Pb2Zr7O16 (space group R-3), at 300 K | ML-r2SCAN | lattice thermal conductivity (c): 2.1 W/(m K)
Sr3BiRhO6 (space group R-3c), at 300 K | ML-r2SCAN | lattice thermal conductivity (c): 5 W/(m K)
SbGa₂S₄ (space group P4/nnc), at 300 K | ML-r²SCAN+rVV10 | lattice thermal conductivity (c): 6 W/(m K)
cobalt(III) phosphate (CoPO₄) (space group I4₁md), at 300 K | ML-r²SCAN+U | lattice thermal conductivity (c): 34 W/(m K)
silver aluminum oxide (AgAlO₂) (space group R3̄m), at 300 K | ML-r2SCAN | lattice thermal conductivity (c): 43 W/(m K)
Ca₂Te₃O₈ (space group I4/mmm), at 300 K | ML-r2SCAN | lattice thermal conductivity (c): 1.8 W/(m K)
Ga₂GeSe₄ (space group P3̄m1), at 300 K | ML-r2SCAN | lattice thermal conductivity (c): 0.6 W/(m K)
Ag₂SnSO₆ (space group P2₁/c), at 300 K | ML-r2SCAN | lattice thermal conductivity (c): 1.2 W/(m K)
NiS₂Au₂ (space group I4/mcm), at 300 K | ML-r²SCAN+rVV10 | lattice thermal conductivity (c): 4 W/(m K)
Na2Li4Cd3Ge3O12 (space group Amm2), at 300 K | ML-r2SCAN | lattice thermal conductivity (c): 2.5 W/(m K)
Ag2ZnGeTeS3 (space group P21), at 300 K | ML-r2SCAN | lattice thermal conductivity (c): 0.5 W/(m K)
InAu₃O₆ (space group C2/m), at 300 K | ML-r2SCAN | lattice thermal conductivity (c): 7 W/(m K)